Estimated by a model fitted to DFT

Fm-3m Rh(100) on Cmcm AgCuS(001)
functional: ML-estimated r²SCAN+rVV10
remark: this method failed a lab check: work of separation
ideal work of separation: 3 J m-2

PaAs2 (001)/Ag (100) junction
functional: ML-estimated r²SCAN+rVV10
ideal work of separation: 1.7 J m-2

YB12 (100)/Ti5Si3 (10-10) junction
functional: ML-estimated r²SCAN+rVV10
ideal work of separation: 4.5 J m-2

Cu(001) on Pb-ended PbTiO3(100) (tetragonal perovskite structure)
functional: ML-estimated r²SCAN+rVV10
remark: this method failed a lab check: a work of adhesion's change between two substrates
ideal work of separation: 0.9 J m-2

Rh (111)/SrSn (010) junction
functional: ML-estimated r²SCAN+rVV10
ideal work of separation: 2.2 J m-2

InSe (0001) [P6_3/mmc]/AuBr (001) junction
functional: ML-estimated r²SCAN+rVV10
ideal work of separation: 0.2 J m-2

MoB (001)/PrOI (001) junction
functional: ML-estimated r²SCAN+rVV10
remark: this method failed a lab check: work of separation
ideal work of separation: 0.3 J m-2

Fm-3m Au(110) on P63/mmc Zr2InN(0001)
functional: ML-estimated r²SCAN+rVV10
ideal work of separation: 3.8 J m-2

ZrTe2 (0001)/TbPO4 (100) junction
functional: ML-estimated r²SCAN+rVV10
remark: this method failed a lab check: work of separation
ideal work of separation: 0.3 J m-2

Sb2Se3 (100)/InGaP2 (100) [zincblende (110)] junction
functional: ML-estimated r²SCAN+rVV10
ideal work of separation: 0.4 J m-2

YGe (010)/ZnTe (110) junction
functional: ML-estimated r²SCAN+rVV10
remark: this method failed a lab check: work of separation
ideal work of separation: 1.1 J m-2

ScSe (100)/Mn2Au (001) junction
functional: ML-estimated r²SCAN+rVV10
ideal work of separation: 1.6 J m-2

P4/mmm TiAl(001) on Fm-3m TbAs(100)
functional: ML-estimated r²SCAN+rVV10
ideal work of separation: 3 J m-2

bcc W (100)/ZnAl2Se4 (001) junction
functional: ML-estimated r²SCAN+rVV10
remark: this method failed a lab check: work of separation
ideal work of separation: 2.4 J m-2

GaP (100)/CaI2 (0001) junction
functional: ML-estimated r²SCAN+rVV10
ideal work of separation: 0.2 J m-2

Ta (110)–rhombohedral MoB2-type MoB2 (10−14) interface
functional: ML-estimated r²SCAN+rVV10
remark: this method has passed no lab check, and failed one on pairs that react
ideal work of separation: 5.4 J m-2

Au (110)/CoPt (101) junction
functional: ML-estimated r²SCAN+rVV10
ideal work of separation: 2.6 J m-2

TiB (001)/Ba2ZnN2 (101) junction
functional: ML-estimated r²SCAN+rVV10
remark: this method failed a lab check: work of separation
ideal work of separation: 2.2 J m-2

Tc (0001)/ZnV2O6 (001) junction
functional: ML-estimated r²SCAN+rVV10
remark: this method failed a lab check: work of separation
ideal work of separation: 1.8 J m-2

La (001)–B-type pentoxide-type Ta2O5 (100) interface
functional: ML-estimated r²SCAN+rVV10
remark: this method failed a lab check: a work of adhesion's change between two substrates
ideal work of separation: 1.9 J m-2

1T'-MoTe2 (001)/ZnSnF6 (01-12) junction
functional: ML-estimated r²SCAN+rVV10
remark: this method failed a lab check: work of separation
ideal work of separation: 0.2 J m-2

Im-3m Nb(110) on I4/mcm Mo2B(101)
functional: ML-estimated r²SCAN+rVV10
ideal work of separation: 5.1 J m-2

Li3NbO4 (110)/SrF2 (110) junction
functional: ML-estimated r²SCAN+rVV10
ideal work of separation: 0.9 J m-2

Zr3Si (100)/LaMg3 (110) junction
functional: ML-estimated r²SCAN+rVV10
ideal work of separation: 2.3 J m-2

Pnma PtSi(011) on Cmcm Pd3S(001)
functional: ML-estimated r²SCAN+rVV10
ideal work of separation: 2.8 J m-2

Ag2F (10-10)/BiSe2 (100) junction
functional: ML-estimated r²SCAN+rVV10
remark: this method failed a lab check: work of separation
ideal work of separation: 1 J m-2

Os (0001)–CrB-type YSi (111) interface
functional: ML-estimated r²SCAN+rVV10
remark: this method has passed no lab check, and failed one on pairs that react
ideal work of separation: 3.7 J m-2

Al (100)/PtGe (011) junction
functional: ML-estimated r²SCAN+rVV10
ideal work of separation: 2.2 J m-2

BaPd (111)/Pt (111) junction
functional: ML-estimated r²SCAN+rVV10
ideal work of separation: 2.8 J m-2

P3121 IrGe4(10-11) on Cmcm CaTi2O4(001)
functional: ML-estimated r²SCAN+rVV10
ideal work of separation: 1.6 J m-2

Ag (111)/CaSb2O6 (11-20) junction
functional: ML-estimated r²SCAN+rVV10
remark: this method failed a lab check: work of separation
ideal work of separation: 1.1 J m-2

Ibam V6Si5(010) on Fm-3m HfC(100)
functional: ML-estimated r²SCAN+rVV10
ideal work of separation: 3 J m-2